1. tetragonal HfAsRu₂ [P4/mmm]: ML-r²SCAN resistivity times mean free path 13.7 ×10⁻¹⁶ Ω m²
2. hexagonal Hf₅Mg₃Fe₆N₇ [P6₃/mmc]: ML-r²SCAN reflectance (650 nm) 48.4 %
3. orthorhombic BaInH₅ [Pna2₁]: ML-r²SCAN largest harvesting figure 2.10 GPa
4. Co₂FeGa(111) [Fm-3m] on top of GaPO₄(10-12) [P3₁21], fit 2: ML-r²SCAN+rVV10 with HSE06 band edges (remark: this method failed a lab check) hole barrier 4.69 eV